Neural-network predictions for materials that may not exist (not first-principles results)

At the ML-r2SCAN, quasi-harmonic to first order level, Bi4Sc12Ho5Y15 (space group I4/mcm, tetragonal) shows a mean linear thermal expansion at 300 K by r2SCAN of 11.2 10⁻⁶/K.
At the ML-r2SCAN+rVV10, quasi-harmonic to first order level, ordered Cs1.2Li1.8Sb (space group Fm-3m, cubic) shows a mean linear thermal expansion at 300 K by r2SCAN of 33.1 10⁻⁶/K.
According to ML-r2SCAN, quasi-harmonic to first order, Mg23Ba6Si (space group Fm-3m, cubic) has a mean linear thermal expansion at 300 K by r2SCAN of 19.6 10⁻⁶/K.
According to ML-r²SCAN, Ga3Al11 (space group Pm-3n) has a mean linear thermal expansion at 300 K of 20.8 ppm/K.
At the ML-r2SCAN, quasi-harmonic to first order level, Ga2Ca2Li2Sr3P6 (space group P6_3/mmc, hexagonal) shows a mean linear thermal expansion at 300 K by r2SCAN of 14.3 10⁻⁶/K.
According to ML-r2SCAN, quasi-harmonic to first order, ZrMgAs (space group P4/nmm, tetragonal) has a mean linear thermal expansion at 300 K by r2SCAN of 11.5 10⁻⁶/K.
At the ML-r2SCAN, quasi-harmonic to first order level, Si2FeC2 (space group P-3m1, trigonal) shows a mean linear thermal expansion at 300 K by r2SCAN of 5.5 10⁻⁶/K.
According to ML-r2SCAN, quasi-harmonic to first order, ordered Na1.5Li0.5RuO3 (space group C2/m, monoclinic) has a mean linear thermal expansion at 300 K by r2SCAN of 14.9 10⁻⁶/K.
According to ML-r²SCAN, NiCaGe (space group P4/nmm, tetragonal) has a mean linear thermal expansion at 300 K of 16.2 ppm/K.
At the ML-r2SCAN, quasi-harmonic to first order level, WTa3 (space group Fm-3m, cubic) shows a mean linear thermal expansion at 300 K by r2SCAN of 6.0 10⁻⁶/K.
According to ML-r2SCAN, quasi-harmonic to first order, MnSiO3 (space group C222, orthorhombic) has a mean linear thermal expansion at 300 K by r2SCAN of 7.0 10⁻⁶/K.
At the ML-r²SCAN level, Nb2Ti9Ge7 (space group Cmce, orthorhombic) shows a mean linear thermal expansion at 300 K of 8.9 ppm/K.
At the ML-r2SCAN, quasi-harmonic to first order level, ZnAu4 (space group P2_13, cubic) shows a mean linear thermal expansion at 300 K by r2SCAN of 18.6 10⁻⁶/K.
According to ML-r2SCAN, quasi-harmonic to first order, NiNbMn2La2O12 (space group P312, trigonal) has a mean linear thermal expansion at 300 K by r2SCAN of 4.8 10⁻⁶/K.
At the ML-r2SCAN, quasi-harmonic to first order level, GaV4C2Sb (space group P-6m2, hexagonal) shows a mean linear thermal expansion at 300 K by r2SCAN of 8.8 10⁻⁶/K.
According to ML-r²SCAN, In3TlS5 (space group P2_1/m, monoclinic) has a mean linear thermal expansion at 300 K of 15.6 ppm/K.
According to ML-r²SCAN, PtLaSi (space group I4_1md, tetragonal) has a mean linear thermal expansion at 300 K of 8.9 ppm/K.
According to ML-r²SCAN, Co2Ge3 (space group R-3c, rhombohedral) has a mean linear thermal expansion at 300 K of 10.9 ppm/K.
According to ML-r²SCAN, Ti10C9N (space group P1, triclinic) has a mean linear thermal expansion at 300 K of 6.2 ppm/K.
According to ML-r²SCAN, Pb5Cs3O8 (space group R-3m, rhombohedral) has a mean linear thermal expansion at 300 K of 14.8 ppm/K.
According to ML-r2SCAN+rVV10, quasi-harmonic to first order, Na2C2 (space group Immm, orthorhombic) has a mean linear thermal expansion at 300 K by r2SCAN of 29.9 10⁻⁶/K.
At the ML-r2SCAN, quasi-harmonic to first order level, SnIn2Ca (space group P4/mmm, tetragonal) shows a mean linear thermal expansion at 300 K by r2SCAN of 22.6 10⁻⁶/K.
At the ML-r2SCAN, quasi-harmonic to first order level, ZnPb3Te4O14 (space group P4/mmm, tetragonal) shows a mean linear thermal expansion at 300 K by r2SCAN of 12.9 10⁻⁶/K.
At the ML-r²SCAN level, Sr2P2TeO9 (space group P1, triclinic) shows a mean linear thermal expansion at 300 K of 11.5 ppm/K.